# Neural-network predictions for real and hypothetical materials (not calculations)

ML-TASK run on Mg4CdSn3GeTe6Se3 (space group Ima2) finished: estimated E_gap = 1.2 eV
an ML model of the study of adsorption in HSE06 (starting from r2SCAN's structures) run on B2 Co2 Pr1 (space group I4/mmm), (001)-oriented surface finished: HSE06 adsorption energy of H = -0.8 eV